Surrogate-model predictions

When the tetragonal Sn (100)/rhombohedral InF3 (01-12) interface is calculated with ML-r2SCAN+rVV10 (remark: this method failed a lab check: work of separation), the W_sep is 0.72 J m-2. When the cubic CoSi (111)/hexagonal Nb2AlC (0001) interface is calculated with ML-r2SCAN+rVV10, the W_sep is 5.15 J m-2.